Calculated results with some random noise added

With approximate HSE06 hybrid DFT, we obtain for tungsten diffusing interstitially in LiTaO3 (lithium tantalate) in R3c (rhombohedral, 6+ charge state) (remark: In r2SCAN a form with the displaced host atom further from the guest, or the host further rearranged, lies up to 0.2 eV below the lowest compact form; In r2SCAN the search met a form with two or more host atoms on other elements' sites, 3.4 eV under the path's top; The lowest form's or the saddle's largest moves, in the smaller cell and then in HSE06, add up to over 0.8 Å, so HSE06's value is less sure) an energy barrier for three-dimensional migration of 4.04 eV.

Calculations on calcium diffusing interstitially in LaAlO3 (lanthanum aluminate) in R-3c (rhombohedral, 2+ charge state) with approximate r2SCAN meta-GGA yield a migration energy barrier along the [1 2 -1] direction of 1.39 eV.

With approximate HSE06 hybrid DFT, we obtain for titanium diffusing interstitially in WSe2 (tungsten diselenide) in P6_3/mmc (bulk 2H, 1+ charge state, unpaired electrons: 3) a migration energy barrier Em parallel to the (0 0 1) plane of 0.72 eV.

Calculations on vacancy-assisted diffusion of substitutional selenium on sulfur sites in ZnS (zinc sulfide) in F-43m (zinc-blende, 2+ charge state) with approximate HSE06 hybrid DFT yield an energy barrier for three-dimensional migration of 2.24 eV.

With approximate HSE06 hybrid DFT, we obtain for carbon diffusing interstitially in HfO2 (hafnium oxide) in Pca2_1 (polar orthorhombic, 2- charge state) a migration energy barrier along the [0 0 1] direction of 1.47 eV.

Calculations on antimony diffusing interstitially in C (carbon) in Fd-3m (diamond-cubic, 1+ charge state, unpaired electrons: 2) with approximate r2SCAN meta-GGA (remark: The final single points moved r2SCAN's barrier by +0.16 eV, so it depends on the k-points, or on which electronic state a run finds; If the spin changes on the way, to 0 unpaired electrons, the barrier in r2SCAN could be as low as 5.20 eV; If the spin changes on the way, to 0 unpaired electrons, the barrier in HSE06 could be as low as 5.27 eV) yield an energy barrier for three-dimensional migration of 6.54 eV.

With approximate HSE06 hybrid DFT, we obtain for vacancy-assisted diffusion of substitutional selenium on arsenic sites in AlAs (aluminum arsenide) (2+ charge state) (remark: The guest and the vacancy have formal charges of one sign, so they may repel, and be kept together only by the definition) an energy barrier for three-dimensional migration of 2.65 eV.

Calculations on sulfur diffusing interstitially in SiO2 (silica) in P3_221 (α-quartz, 2- charge state) with approximate HSE06 hybrid DFT yield a migration energy barrier along the [0 0 1] direction of 0.59 eV.

With approximate r2SCAN meta-GGA, we obtain for boron diffusing interstitially in Al (aluminum) an energy barrier for three-dimensional migration of 1.63 eV.

With approximate r2SCAN meta-GGA, we obtain for B migration by the interstitial mechanism in Si3N4 in P63/m (β-phase, charge -1) a migration energy barrier along the [0 0 1] direction of 0.61 eV.

Calculations on vanadium diffusing interstitially in ZrO2 (zirconia) in P2_1/c (monoclinic, 5+ charge state) with approximate r2SCAN meta-GGA yield a migration energy barrier along the [1 0 1] direction of 2.27 eV.

With approximate HSE06 hybrid DFT, we obtain for S migration by the interstitial mechanism in InGaAs2 in P-4m2 (ordered zinc-blende, charge 0) a migration energy barrier Em parallel to the (0 0 1) plane of 0.77 eV.

Calculations on Cr migration by the vacancy mechanism in TaC in Fm-3m (rock-salt, on Ta's site, paired with a vacancy of Ta) with approximate r2SCAN meta-GGA (remark: The lowest form has the vacancy as far from the guest as the definition allows, so they may repel, and be kept together only by the definition) yield an energy barrier for three-dimensional migration of 5.44 eV.

With approximate r2SCAN meta-GGA, we obtain for vacancy-assisted diffusion of substitutional nitrogen on sulfur sites in WS2 (tungsten disulfide) in P6_3/mmc (bulk 2H, 1- charge state) a migration energy barrier Em parallel to the (0 0 1) plane of 3.09 eV.

Calculations on bromine diffusing interstitially in Al2O3 (alumina) in R-3c (corundum, 1+ charge state) with approximate r2SCAN meta-GGA yield an energy barrier for three-dimensional migration of 1.62 eV.

With approximate r2SCAN meta-GGA, we obtain for vacancy-assisted diffusion of substitutional indium on silicon sites in Si (silicon) (1- charge state) (remark: In r2SCAN, at the lowest form, the triplet lies only +0.02 eV from the closed shell before it relaxes, and it has a path only in the smaller cell) an energy barrier for three-dimensional migration of 2.05 eV.